These calculated values have been blurred a little, so none is exact

* α-Al2O3 in R-3c, Ca on Al's site next to Zr on Al's site: approximate HSE06 trap level E_t − E_v (1-/2-) 7.47 eV
* monoclinic hafnium oxide in P2₁/c, monoclinic, tantalum–sulfur defect pair (Ta_Hf–S_O): approximate HSE06 (remark: the host may rearrange around S_O–Ta_Hf(+7); S_O–Ta_Hf(+7) may not be converged; S_O–Ta_Hf(+5) may not be converged; the host may rearrange around S_O–Ta_Hf(+5); a level of S_O–Ta_Hf may be missing) trap level E_t − E_v (7+/5+) 0.75 eV
* monoclinic ZrO2 in P21/c, Ti on Zr's site next to Y on Zr's site: approximate HSE06 trap level E_t − E_v (1-/2-) 4.06 eV